Estimates, from a fitted model

Columns: ML-estimated melting temperature [kelvin]; ML-estimated atomic volume Ω [Å³ per atom]; ML-estimated coefficient of thermal expansion [10⁻⁶ K⁻¹]; ML-estimated enthalpy of formation [eV/atom]; ML-estimated Young's modulus [GPa]
Pt<sub>4</sub>Lu<sub>3</sub>, 2064 19.19 11 -1.2 140
As<sub>4</sub>Co<sub>3</sub>O<sub>13</sub>, 1357 11.69 9 -1.4 120
TbGaO3, 2063 11.34 9 -3.1 240
SmRb<sub>3</sub>I<sub>6</sub>, 895 48.7 36 -1.7 13
PtBe, 2059 11.25 11 -0.71 230
HfSi<sub>3</sub>, 1716 15.89 10 -0.46 230
Tb<sub>3</sub>SbSeO<sub>4</sub>, 1998 17.39 12 -3.0 110
MgH1.8F0.2, 996 10.00 16 -0.57 90
ZnAs<sub>1.6</sub>P<sub>0.4</sub>, 1037 22.4 9 -0.27 90
Al<sub>2</sub>MgO<sub>8</sub>Ti<sub>2</sub> (space group P-1), 1840 10.52 8 -3.3 240
PN (phosphorus mononitride), 907 13.00 10 -0.02 140
Li2RbAlF6, 1035 12.88 26 -3.5 62
CrSc<sub>4</sub>GdO<sub>9</sub>, 2426 11.56 9 -3.6 230
Ag<sub>0.9</sub>Sb<sub>0.1</sub>, 1006 17.86 22 -0.01 71
In<sub>2</sub>BaGeSe<sub>6</sub>, 1162 28.4 11 -0.9 44
GaOSb, 1100 20.2 14 -1.1 63